| compound | method | electron barrier [eV] |
|---|---|---|
| K-terminated KMgF3(001) (cubic perovskite structure) with a Pd(001) overlayer | ML-r2SCAN+rVV10 with HSE06 band edges | 5.69 |
| Ca-terminated CaZrO3(010) (orthorhombic perovskite structure) with a Cd(0001) overlayer | ML-r2SCAN+rVV10 with HSE06 band edges | 2.12 |